{"formula": "YTi₃Al₂", "sg": "Cmmm", "xc": "ML-DFT (r2SCAN)", "interband ε2 (1 eV)": 35.2}
{"formula": "TaAl3Pd2Rh2", "sg": "P-3", "xc": "ML-DFT (r2SCAN)", "interband ε2 (1 eV)": 31.5}
{"formula": "PdTeBr", "sg": "P4₂/mmc", "xc": "ML-DFT (r2SCAN)", "interband ε2 (1 eV)": 3.51}
{"formula": "Ti₃NbAs₂", "sg": "I4mm", "xc": "ML-r2SCAN+rVV10", "interband ε2 (1 eV)": 38.4}
{"formula": "Er₁₄GaGe₃Se₁₀", "sg": "R3̄m", "xc": "ML-r2SCAN+rVV10", "interband ε2 (1 eV)": 5.7}
{"formula": "LuAuIn", "sg": "P6̄2m", "xc": "ML-DFT (r2SCAN)", "interband ε2 (1 eV)": 30.5}
{"formula": "Au₅GaAl₆", "sg": "C2/m", "xc": "ML-DFT (r2SCAN)", "interband ε2 (1 eV)": 35.8}
{"formula": "ZnPtAu", "sg": "P4/mmm", "xc": "ML-DFT (r2SCAN)", "interband ε2 (1 eV)": 21.9}
{"formula": "YScZnAl", "sg": "F4̄3m", "xc": "ML-DFT (r2SCAN)", "interband ε2 (1 eV)": 13.7}
{"formula": "La₈ZrZn₈Ga₁₆Ag₇", "sg": "P3̄m1", "xc": "ML-DFT (r2SCAN)", "interband ε2 (1 eV)": 41.4}
{"formula": "Ca₄Mg₁₀Pd₁₂Pt₃", "sg": "C2", "xc": "ML-DFT (r2SCAN)", "interband ε2 (1 eV)": 36.3}
{"formula": "SrAu₄Mg₂", "sg": "I4/mcm", "xc": "ML-DFT (r2SCAN)", "interband ε2 (1 eV)": 26.7}
{"formula": "Sc₂RhRu₃", "sg": "Cmmm", "xc": "ML-DFT (r2SCAN)", "interband ε2 (1 eV)": 43.8}
{"formula": "Sc₈OCu₄S₃", "sg": "R3̄m", "xc": "ML-DFT (r2SCAN)", "interband ε2 (1 eV)": 24.4}
{"formula": "LaRhGe2", "sg": "Immm", "xc": "ML-DFT (r2SCAN)", "interband ε2 (1 eV)": 26.8}
{"formula": "Y₂Fe₄ZnAs₃", "sg": "P4̄m2", "xc": "ML-DFT (r2SCAN)", "interband ε2 (1 eV)": 30.2}